Calculated results with some random noise added

We ran approximate r2SCAN on tungsten migration by the vacancy mechanism in Al [Fm-3m] (fcc, on Al's site, paired with a vacancy of Al) and found that its migration energy (in all three dimensions) is 3.04 eV.

We ran approximate HSE06 on interstitial Si diffusion in La2O3 [P-3m1] (hexagonal, charge +4) (remark: The lowest form's or the saddle's largest moves, in the smaller cell and then in HSE06, add up to over 0.8 Å, so HSE06's value is less sure) and found that its rate-limiting migration barrier (within the (0 0 1) plane) is 2.41 eV.

We ran approximate r2SCAN on Br_int, q = +1 in rhombohedral YOF and found that its migration barrier (in all three dimensions) is 1.95 eV.

We ran approximate HSE06 on migration of interstitial bromine in WS2 [P63/mmc] (bulk 2H, charge +1) and found that its migration energy (within the (0 0 1) plane) is 0.2 eV.

When Sn(In) diffusing via V(In) with charge -2 in In2O3 (bixbyite) is calculated with approximate HSE06, the diffusion barrier (in all three dimensions) is 2.63 eV.